Estimates, from a fitted model

For each compound: ML-estimated band gap [eV]; ML-estimated heat conductivity [W/m·K]; ML-estimated Young's modulus [GPa]; ML-estimated static dielectric constant ε_s; ML-estimated atomic volume [Å³/atom]
Ge$_{0.53}$Sn$_{0.47}$O$_{2}$, 4.00, 35.4, 290, 13.6, 10.6
Gd$_{2.94}$Pb$_{0.06}$Fe$_{5}$O$_{12}$, 2.06, 4.27, 180, 19.3, 12.1
CsFeO8W2, 2.61, 2.25, 54, 10.0, 18.0
Ca2.6La1.4Bi3, 0.15, 1.61, 61, 21.3, 33
ScO0.672S0.028H1.6, 2.92, 5.5, 160, 17.1, 9.5
Ti$_{2.25}$Cl$_{0.75}$Te$_{5}$, 0.24, 1.94, 50, 27.4, 26
CdGd$_{2}$NiO$_{5}$, 2.78, 2.43, 150, 20.2, 12.8
Nd$_{2}$O$_{6}$Se, 4.48, 3.05, 130, 14.2, 13.7
Cd$_{0.37}$Ca$_{0.63}$O (Fm$\bar{3}$m, cubic), 3.83, 5.4, 160, 14.7, 13.6
Ba$_{3}$InSe$_{3.92}$S$_{0.08}$Br, 2.83, 0.64, 47, 12.7, 31
RbCl0.75I0.25O3, 5.41, 0.76, 25, 6.2, 17.9
Al$_{0.2}$In$_{0.8}$As, 0.84, 6.8, 76, 13.8, 27
Al$_{0.1}$Ga$_{0.9}$Sb, 0.84, 12.5, 80, 15.4, 29
Cu2ZnTi0.89Ga0.11S4, 1.76, 2.36, 71, 10.1, 18.9
AgH5Cs2S, 3.94, 0.77, 19, 7.6, 20
KV0.8CuSn0.2Se3, 0.92, 0.81, 30, 12.3, 25
RbMg$_{2}$B$_{3}$O$_{7}$, 6.63, 2.90, 90, 6.0, 11.7
TlCr3Se2O12, 2.50, 2.90, 100, 9.2, 12.9
Ho$_{2.4}$Tm$_{0.6}$PON$_{4}$ (I4/mcm, tetragonal), 3.06, 2.68, 230, 21.2, 12.3
RbLuTe$_{2}$, 2.49, 1.68, 46, 10.9, 36
Na$_{4}$CoSn$_{2}$Br$_{12}$Cl$_{2}$, 2.33, 0.498, 16, 6.6, 31
NaNb$_{1.9}$Ti$_{0.1}$PS$_{10}$, 1.65, 1.50, 32, 9.0, 23
ScSiTe$_{3}$, 0.86, 1.81, 43, 13.2, 30
AgGaSn$_{0.5}$Ge$_{0.5}$S$_{4}$, 2.61, 0.76, 51, 9.4, 23